These calculated values have been blurred a little, so none is exact

| Compound | Space group | Case | Method | Remark | Result |
|---|---|---|---|---|---|
| β-Ga2O3 | - | S_O-V_Ga complex | approximate HSE06 | S_O–v_Ga(+3) can rearrange into a lower defect; S_O–v_Ga can rearrange into a lower defect | +3/0 thermodynamic level (from VBM) 2.39 eV |
| wurtzite AlN | P63mc | single Ti atom replacing Al next to one Zn atom in place of a host Al atom | approximate HSE06 | - | binding energy for Ti_Al(0) + Zn_Al(-1) → Ti_Al–Zn_Al(-1) 0.26 eV |
| wurtzite ZnO | - | first-neighbour pair formed by a single Ag atom replacing Zn and Mg substituting for Zn | approximate HSE06 | - | ε(0/-1) above the valence band maximum 0.84 eV |
| SiGe, ordered as zinc blende (the real alloy is random) | - | nearest-neighbor pair of phosphorus on the silicon site and an arsenic atom occupying a silicon site | approximate HSE06 | As_Si–P_Si(+1) can rearrange into a lower defect; As_Si–P_Si can rearrange into a lower defect; P_Si(+1) can rearrange into a lower defect | binding energy of the +1 complex -0.19 eV |